Q: What does ML-r2SCAN give for a neutral vacant Si site (VSi) in monoclinic TaSi15C16 (Cm, No. 8) (Si-rich growth conditions)?
A: The ΔE_f is 2.26 eV.

Q: What does ML-HSE06 give for interstitial P (P_{i}) in orthorhombic Sr3Al2P4 (Pnnm, No. 58) (remark: further charges may be stable)?
A: The donor level (+1/0) above E_v is 0.59 eV.

Task: estimate the ML model of the study of a defect (r²SCAN, against HSE06's band edges) result for Si in an interstitial position (Si_{i}) in monoclinic HfO2 (P21/c, No. 14) (remark: further charges may be stable).
Answer: ΔH_f of the defect at E_F = E_VBM + E_g/2 in its most favorable growth limit 1.68 eV

Q: What does ML-r²SCAN on a learned potential's paths give for Sr vacancy diffusion in monoclinic SrWO4 (P2/c, No. 13) (ion charge: 2, path: the easiest)?
A: The migration energy is 1.58 eV.